crystal; theory; remark; electron barrier [eV]
Fm-3m TiN (100)/Pbam PbZrO3 (100) interface; ML-r²SCAN+rVV10 with HSE06 band edges; this method failed a lab check; 1.16
Pnma Ni2Si (100)/F-43m AlSb (111)B interface, lattice match 2; ML-r²SCAN+rVV10 with HSE06 band edges; this method failed a lab check; 1.10
Fm-3m Ca (100)/P4/nmm BiOF (001) interface; ML-r²SCAN+rVV10 with HSE06 band edges; this method failed a lab check; 0.64
Pbam Ru5Si3 (010)/P4mm PbTiO3 (210) interface; ML-r²SCAN+rVV10 with HSE06 band edges; this method failed a lab check; 0.76